Predictions of a model fitted to DFT (not first-principles results):

Task: estimate the ML-DFT (r2SCAN) result for Ta2O14S3 (Pna21, No. 33) (temperature: 300).
Answer: lattice contribution to the thermal conductivity at 300 K (directional average, single isotope per element, r2SCAN + BTE) 0.83 W/m·K

Task: estimate the ML-HSE06+SOC result for the In0.5625Ga0.4375As0.9375P0.0625–In0.125Al0.125Ga0.75As heterointerface (substrate: GaAs(001)) (remark: this method failed a lab check).
Answer: valence band offset ΔE_v (positive if lower in In0.125Al0.125Ga0.75As) 0.19 eV

Task: estimate the ML-r²SCAN+rVV10 result for FeLa8Sb5 (I-4, No. 82).
Answer: plasma energy 1.27 eV

Q: What does ML-r²SCAN+rVV10 give for melt-quenched amorphous Si0.65B0.25Sr0.1O1.78 (remark: a learned potential made the glass)?
A: The density ρ is 2.42 g/cm³.

Task: estimate the ML-r²SCAN+rVV10 result for ordered HfPtSn0.5Ge0.5 (P4332, No. 212) (T/K = 300).
Answer: k_L (no isotope scattering) 12.2 W/m·K

Q: What does ML-DFT (PBEsol) give for the ZnIr12Cr3(100) surface (P4/mmm, No. 123)?
A: The γ_surf is 3.03 J/m².

Task: estimate the ML-DFT (r2SCAN) result for C13H22O2 (P21, No. 4).
Answer: r2SCAN electronic dielectric constant 2.42

Q: What does ML-HSE06, on the structure from r²SCAN+U give for VZr7Ba8O24 (I4/mmm, No. 139)?
A: The high-frequency dielectric constant is 4.37.

Q: What does ML-r²SCAN, from the Fermi surface give for CrAl5 (I4/mcm)?
A: The mean plasma frequency is 3.10 eV.

Q: What does ML-r²SCAN+rVV10 give for Zn5H4BrNO (Pna21, No. 33)?
A: The conduction-band effective mass is 0.32 m_e.

Task: estimate the ML-r²SCAN+U+rVV10 result for FeF4 (P21/c, No. 14) (remark: without LO-TO splitting).
Answer: top zone-centre optical mode 759 cm-1

Task: estimate the ML-DFT (r2SCAN) result for BiAl3Ho6O2 (P-3, No. 147).
Answer: plasma energy 2.01 eV

Task: estimate the ML-r²SCAN+rVV10 result for ordered RbSr0.25Ca0.75BrCl2 (Im-3m, No. 229).
Answer: conduction-band effective mass 0.42 m_e

Task: estimate the ML-DFT (r2SCAN) result for the Pb3Ca2O8(110) surface (C2/m, No. 12) (from the bulk band edges).
Answer: ionisation energy 6.68 eV

Q: What does ML-r²SCAN+rVV10 give for amorphous In64Y36 oxide (remark: a learned potential made the glass)?
A: The formation energy per atom is -2.51 eV/atom.

Task: estimate the ML-r²SCAN+U result for Cr2MnCsO8 (P-1, No. 2).
Answer: valence-band hole effective mass 8.7 m_e

Task: estimate the ML-r²SCAN+U+rVV10 result for wolframite-type W2ScNaO8.
Answer: predicted band gap 3.93 eV

Q: What does ML-hybrid DFT (HSE06) give for melt-quenched amorphous lanthanum silicon yttrium oxynitride (Si/(La+Si+Y) = 0.27, Y/(La+Si+Y) = 0.04, N/(N+O) = 0.24) (remark: a learned potential made the glass)?
A: The predicted electronic band gap taking tail states into account is 3.86 eV.

Task: estimate the ML-DFT (r2SCAN) result for TaCu16P15N32 (I-4, No. 82).
Answer: E_f -0.29 eV/atom

Task: estimate the ML-r²SCAN+rVV10 on a learned potential's paths result for Ca migration by the vacancy mechanism in CaSn2Ge2Se5 (P1) (charge: 2, path: the easiest).
Answer: diffusion energy barrier 1.22 eV

Q: What does ML-HSE06+D3 give for RbNaLiCuS2 (P3m1)?
A: The predicted band gap is 2.49 eV.

Q: What does ML-r²SCAN+rVV10 with HSE06 band edges give for the trigonal Te (10-10)/tetragonal KInTe2 (211) heterojunction?
A: The valence band offset ΔE_v (positive if lower in KInTe2) is 0.55 eV.

Task: estimate the ML-r²SCAN+rVV10 result for Mg2SnBi (P1).
Answer: E_f -0.17 eV/atom

Q: What does ML-DFT (r2SCAN) give for rhenium in nickel at 750 K?
A: The ΔG_seg at grain boundaries is -0.16 eV.